triclinic Ge1 In1 Nb1 S5 (P-1), (101) slab, from the bulk band edges by ML-HSE06 hybrid DFT → E_vac − E_VBM 6.0 eV
monoclinic Fe1 Ni1 O6 Y2 (P2_1/c), (10-1) slab, from the bulk band edges by ML-r²SCAN+U → E_vac − E_VBM 5.6 eV
monoclinic Co1 K1 Na1 O3 (C2/c), (103) slab, from the bulk band edges by ML-r2SCAN meta-GGA → E_vac − E_VBM 4.6 eV
cubic Cs2PdBr6 (cesium hexabromopalladate(IV)) (Fm-3m), (111) slab, from the bulk band edges by ML-r²SCAN+rVV10 → E_vac − E_VBM 6.4 eV